{"compound": "La4PdTe2S", "space_group": "P2/m", "method": "ML-r²SCAN+rVV10", "plasma energy ħω_p [eV]": 2.2}